Output of a DFT surrogate for possibly hypothetical materials (not first-principles results)

compound, symmetry, method, n_max − n_min
tetragonal thulium orthophosphate (TmPO4), I4_1/amd, ML-r2SCAN meta-GGA, 0.091